Estimated by a model fitted to DFT

Q: What does ML-estimated r2SCAN meta-GGA give for chromium diffusing interstitially in bixbyite In2O3 [Ia-3, no. 206] (q = +4)?
A: The migration barrier is 1.5 eV.

Q: What does ML-predicted r2SCAN meta-GGA give for arsenic diffusing interstitially in rutile TiO2 [P42/mnm, no. 136] (q = -1)?
A: The migration barrier is 1.09 eV.

Q: What does ML-predicted r2SCAN meta-GGA give for migration of the I_O–V_O pair in monoclinic ZrO2 [P21/c, no. 14] (q = +1)?
A: The migration barrier is 3.01 eV.

Task: estimate the ML-estimated r2SCAN meta-GGA result for migration of the Ru_Si–V_Si pair in Si (q = +1).
Answer: migration barrier 1.58 eV

Q: What does ML-predicted HSE06 hybrid DFT give for gallium diffusing interstitially in fluorite-type CaF2 [Fm-3m, no. 225] (q = +1)?
A: The migration barrier is 1.05 eV.

Q: What does ML-estimated r2SCAN meta-GGA give for sulfur diffusing interstitially in ordered zinc-blende Si0.5Ge0.5 [F-43m, no. 216] (q = -2)?
A: The migration barrier is 1.25 eV.

Q: What does ML-estimated r2SCAN meta-GGA give for migration of the Lu_Zn–V_Zn pair in zinc-blende ZnS [F-43m, no. 216] (q = -1)?
A: The migration barrier is 1.59 eV.

Q: What does ML-predicted r2SCAN meta-GGA give for migration of the La_Sc–V_Sc pair in bixbyite Sc2O3 [Ia-3, no. 206] (q = -3)?
A: The migration barrier is 2.88 eV.

Task: estimate the estimated r2SCAN meta-GGA result for migration of the Nb_Ga–V_Ga pair in GaSb (q = 0).
Answer: migration barrier 1.77 eV

Task: estimate the ML-estimated r2SCAN meta-GGA result for Cl migration by the interstitial mechanism in WS2 [P63/mmc] (bulk 2H, charge +1).
Answer: migration barrier 0.89 eV

Task: estimate the ML-estimated HSE06 hybrid DFT result for S migration by the interstitial mechanism in SiC [F-43m] (3C, charge +1).
Answer: migration barrier 1.9 eV

Q: What does ML-estimated HSE06 hybrid DFT give for chromium diffusing interstitially in ZnTe (q = +1)?
A: The migration barrier is 0.37 eV.